Surrogate-model predictions

Within estimated r2SCAN+rVV10, Sn(100) on Ga2O3(0001) (corundum structure) (remark: this method failed a lab check: a work of adhesion's change between two substrates) is found to have a work of separation of 0.8 J m-2.
a film of PbI2(0001) [4H polytype] on MgBr2(0001) was studied in estimated r2SCAN+rVV10, where its work of separation equals 0.15 J m-2.
Within estimated r2SCAN+rVV10, a film of Sn(101) on ZnSb2O6(101) (remark: this method failed a lab check: work of separation) is found to have a work of separation of 1.29 J m-2.
Pm-3n W(110) on Fm-3m NaBr(110) was studied in estimated r2SCAN+rVV10 (remark: this method failed a lab check: work of separation), where its work of separation equals 0.72 J m-2.
a film of VIr3(111) on PtIn2(111) was studied in estimated r2SCAN+rVV10, where its work of separation equals 2.65 J m-2.
Within estimated r2SCAN+rVV10, a film of Mo5Si3(100) on BeS(100) (remark: this method failed a lab check: work of separation) is found to have a work of separation of 2.09 J m-2.
Fm-3m Au(110) on P63/m LaBr3(10-10) was studied in estimated r2SCAN+rVV10 (remark: this method failed a lab check: work of separation), where its work of separation equals 0.45 J m-2.
Within estimated r2SCAN+rVV10, P6/mmm YbSi2(11-20) on I41/amd CaCrO4(100) (remark: this method failed a lab check: work of separation) is found to have a work of separation of 1.2 J m-2.
Within estimated r2SCAN+rVV10, Pm-3m RuAl(100) on P-3m1 TiSe2(0001) is found to have a work of separation of 2.53 J m-2.
Within estimated r2SCAN+rVV10, a film of Ti4O5(100) on Zr3AlN(001) is found to have a work of separation of 2.4 J m-2.
a film of NdTe(100) on PmPo(100) was studied in estimated r2SCAN+rVV10, where its work of separation equals 1.48 J m-2.
Within estimated r2SCAN+rVV10, a film of TiS3(001) on GaAs(110) is found to have a work of separation of 0.24 J m-2.